crystal & space group & case & method & remark & transition level above valence band (+1/0) [eV] \\
\hline
Y$_4$Te$_3$O$_{15}$ & C2/c & O vacancy & ML-r2SCAN & further charges may be stable & 1.9 \\